Within ML-r²SCAN, the fcc Pd (311) surface is found to have an adsorption energy of CO by r2SCAN of -2.17 eV.
The (11-20) surface of CdSe in P63mc was studied in ML-RPBE, where its adsorption energy of O by RPBE equals 2.39 eV.
Within an ML model of the study of adsorption in HSE06+D4 (starting from r2SCAN's structures), the PaNd₂AsO₈ (010) surface in P2/c is found to have an adsorption energy of OH by HSE06+D4 of 1.81 eV.
The (100) surface plane of yttrium germanide (Y₃Ge₂) in P4/mbm was studied in ML-r²SCAN, where its adsorption energy of H by r2SCAN equals -1.25 eV.
The (201) surface plane of magnesium cadmium arsenide (MgCd₂As₂) in P4₂/nmc was studied in ML-BEEF-vdW, on RPBE's structures, where its adsorption energy of CO by BEEF-vdW equals -0.22 eV.
The (210) surface plane of zirconium silicide (ZrSi) in Pnma was studied in ML-RPBE, where its adsorption energy of C by RPBE equals 2.54 eV.
The (0001) surface plane of Ba₂CoCd intermetallic in P6₃/mmc was studied in ML-RPBE, where its adsorption energy of N by RPBE equals -0.21 eV.
the Rh₆BaSiAs₃ (11-21) surface in P-6m2 was studied in an ML model of the study of adsorption in HSE06+D4 (starting from r2SCAN's structures), where its adsorption energy of H by HSE06+D4 equals -0.93 eV.
Within ML-RPBE, the (11-1) surface plane of Hf₂Zr₃ intermetallic in C2/c is found to have an adsorption energy of S by RPBE of -3.46 eV.
The (015) surface of Y3Co2In3 in Amm2 was studied in ML-r²SCAN, where its adsorption energy of C by r2SCAN equals 1.86 eV.
The (01-12) surface of Ac4Sn4Te3As2Se3 in P3m1 was studied in ML-r²SCAN, where its adsorption energy of Cl by r2SCAN equals -1.72 eV.
The (221) surface of PtIn2 in Fm-3m was studied in ML-RPBE, where its adsorption energy of H by RPBE equals 0.03 eV.
Within ML-RPBE, the (100) surface plane of yttrium tantalum bismuth oxide (Y₆TaBi₄O₇) in Pm-3m is found to have an adsorption energy of N by RPBE of -0.77 eV.
The (010) surface of Y4SnGeC in Cmcm was studied in ML-BEEF-vdW, on RPBE's structures, where its adsorption energy of OH by BEEF-vdW equals -1.67 eV.
the AlGaTeSe₂ (11-1) surface in Cc was studied in ML-BEEF-vdW, on RPBE's structures, where its adsorption energy of H by BEEF-vdW equals 0.48 eV.
The (131) surface of Rb4PbTiO6 in Amm2 was studied in an ML model of the study of adsorption in HSE06+D4 (starting from r2SCAN's structures), where its adsorption energy of OH by HSE06+D4 equals 0.79 eV.
Within ML-r²SCAN, the (001) surface plane of Ti₆Al₉Cr₄Ga₆ intermetallic in Pmma is found to have an adsorption energy of N by r2SCAN of -1.71 eV.
the GaNi₂YSr₂O₇ (010) surface in Ima2 was studied in ML-RPBE, where its adsorption energy of H by RPBE equals -0.70 eV.
The (112) surface plane of Ti₂NbIn intermetallic in Cmcm was studied in an ML model of the study of adsorption in HSE06 (starting from r2SCAN's structures), where its adsorption energy of H by HSE06 equals -1.35 eV.
the B3 MgTe (210) surface was studied in ML-RPBE, where its adsorption energy of O by RPBE equals 0.77 eV.
Within ML-RPBE, the (001) surface of Hf2Zn2CdO7 in P-1 is found to have an adsorption energy of OH by RPBE of 2.02 eV.
Within ML-RPBE, the (010) surface plane of barium cerium neptunium sulfide (Ba₂CeNpS₆) in P2₁/c is found to have an adsorption energy of OH by RPBE of -0.15 eV.
The (001) surface plane of SrMg₁₁Pt intermetallic in C2/m was studied in ML-RPBE, where its adsorption energy of H by RPBE equals -0.25 eV.
The (111) surface plane of silver iron oxide (Ag₂Fe₂O₇) in Fd-3m was studied in ML-RPBE, where its adsorption energy of Cl by RPBE equals 0.39 eV.
Within ML-r²SCAN, the (001) surface plane of FeZnPt intermetallic in I4mm is found to have an adsorption energy of F by r2SCAN of -1.11 eV.
The (111) surface plane of Gd₄PdGa₁₂ intermetallic in C222₁ was studied in ML-RPBE, where its adsorption energy of N by RPBE equals -0.43 eV.
Within an ML model of the study of adsorption in HSE06 (starting from r2SCAN+rVV10's structures), the Al₂MgPo₄ (101) surface in I-4 is found to have an adsorption energy of O by HSE06 of -0.01 eV.
Within ML-RPBE, the (11-20) surface plane of lanthanum bismuth nitride (La₂BiN) in R-3m is found to have an adsorption energy of H by RPBE of -0.33 eV.
the BaSiWO₆ (11-22) surface in P312 was studied in an ML model of the study of adsorption in HSE06+D4 (starting from r2SCAN's structures), where its adsorption energy of H2O by HSE06+D4 equals -1.15 eV.
Within ML-RPBE, the NiLaSbO (110) surface in P4/nmm is found to have an adsorption energy of H by RPBE of -0.20 eV.
Within ML-RPBE, the (100) surface of TiW4C5 in Amm2 is found to have an adsorption energy of N by RPBE of -0.95 eV.
Within ML-RPBE, the (001) surface plane of manganese aluminum silicide (Mn₃Al₂Si₃) in P-1 is found to have an adsorption energy of CH3 by RPBE of 0.47 eV.